Estimates for ideal, clean interfaces

## Mo(100) [Im-3m] with a TiRu(110) [Pm-3m] overlayer
ML-predicted r²SCAN+rVV10 results
ideal work of separation: 4.87 J/m2

## I41/amd Sn(100) on Pbam Bi2Al4O9(100)
ML-predicted r²SCAN+rVV10 results
remark: this method failed a lab check: work of separation
ideal work of separation: 0.29 J/m2